None of the values below was calculated or measured; each is a machine-learned estimate of what the named method would yield. Some random noise has been added.

If you need the relaxed work of separation (impurity left on the energetically preferred surface) for the Na(110)/baddeleyite-type ZrO2(111) junction incorporating Mg impurities at 1.4e15 cm⁻² (remark: this method failed a lab check: a work of adhesion's change between two substrates), ML-predicted r2SCAN+rVV10 gives 0.7 J/m2.
ML-predicted r2SCAN+rVV10 separation energy per unit area (after relaxation, impurity kept on the side that minimizes the energy) for TiSi2(001) (C49 structure) covered first with 4.2e14 Cl atoms per square centimetre and then with Al(001) (remark: this method has passed no lab check, and failed one on pairs that react): 0.8 J/m2.
Within ML-predicted r2SCAN+rVV10, the relaxed work of adhesion for the Au(111)/rock salt-type BaO(001) junction incorporating 7.5e14 F atoms per square centimetre (remark: this method failed a lab check: a work of adhesion's change between two substrates) comes to 1.1 J/m2.
Property: relaxed work of separation; system: Ru(0001) bonded to SiO2(101) (α-cristobalite structure) with 1.1e15 atoms/cm² of C in between (remark: not checked against measurements); ML-predicted r2SCAN value: about 0.1 J/m².
Estimated work of separation (relaxed separated slabs minus the joined interface, per unit area, with the impurity on its preferred side) for Cu(001) on N-ended TaN(0001) (tungsten carbide structure) with 1.9e14 atoms/cm² of B where the two meet (remark: this method has passed no lab check, and failed one on pairs that react) (ML-predicted r2SCAN+rVV10): about 2.6 J/m².
The ML-predicted r2SCAN data give the impurity-modified work of separation for W(110) on N-ended TaN(10-12) (tungsten carbide structure) with 1.2e15 atoms/cm² of Zr trapped beneath the film (remark: not checked against measurements) as 3.72 J/m2.
Entry for TaSi2(11-21) (C40 structure) coated with Pb(001), with H at a coverage of 0.60 ML at the boundary (remark: this method has passed no lab check, and failed one on pairs that react): ML-predicted r2SCAN+rVV10 relaxed work of separation (cost per unit area of detaching the film, with the impurity on the more favourable face) = about 1.15 J/m2.
Result for a film of Au(111) on monoclinic tungsten trioxide-type WO3(001) with 0.27 ML of Mn at the interface (remark: not checked against measurements), ML-predicted r2SCAN level, relaxed work of separation (cost per unit area of detaching the film, with the impurity on the more favourable face): about 0.5 J/m².
This section concerns Al(111) on tetragonal zirconia-type HfO2(001) with 5.5 atoms of F per square nanometre where the two meet (remark: this method failed a lab check: a work of adhesion's change between two substrates), whose work of separation (relaxed separated slabs minus the joined interface, per unit area, with the impurity on its preferred side) in ML-predicted r2SCAN+rVV10 is about 2.0 J/m2.
Using ML-predicted r2SCAN, we find that the work of adhesion (energy per area to part the interface into relaxed surfaces, leaving the impurity where the energy is lower) for CuPd(110) deposited over O impurities at 1.3e15 cm⁻² on YF3(001) (β-YF3 structure) (remark: not checked against measurements) is about 0.75 J/m2.
